I-4 Ti₃Ge(110) grown on Pmc2₁ AlInN₂(010) [wurtzite (10-10)] by ML-r²SCAN+rVV10 → interface dipole -0.10 eV
Pm-3m ZrRu(111) grown on P-6m2 indium monoselenide (0001) by ML-r²SCAN+rVV10 → interface dipole -1.09 eV
P4/nmm bismuth oxybromide (001) grown on I-42m Cu₂CdGeTe₄(001) by ML-r²SCAN+rVV10 → interface dipole -0.05 eV
Fm-3m barium oxide (100) grown on C2/c gadolinium niobate (110) by ML-r²SCAN+rVV10 → interface dipole -1.24 eV
Cmmm Ta₅B₆(010) grown on Fm-3m strontium oxide (100) by ML-r²SCAN+rVV10 → interface dipole 3.69 eV
P6₃mc cadmium bromide (0001) [4H polytype] grown on P6₃/mmc CuZrO₂(11-22) by ML-r²SCAN+rVV10 → interface dipole 0.00 eV
P4/nmm bismuth oxychloride (001) grown on I4/mmm Ca₂ZnN₂(001) by ML-r²SCAN+rVV10 → interface dipole 2.11 eV
Pnma BiCuS₂(001) grown on Immm Li₂PdO₂(001) by ML-r²SCAN+rVV10 → interface dipole 0.93 eV